# A fitted model's guesses for real and hypothetical materials (not simulated directly)

At the ML-r2SCAN level, Sc4Pd2AgAu in Pnma shows a cohesive energy of 4.6 eV/atom.